Machine-learning estimates for materials that may not exist (not first-principles results)

Calculations on P-62m TaN(11-20) on Pnma HfSi(210) with ML-r2SCAN+rVV10 yield a work function difference (film minus the substrate) of 1.7 eV.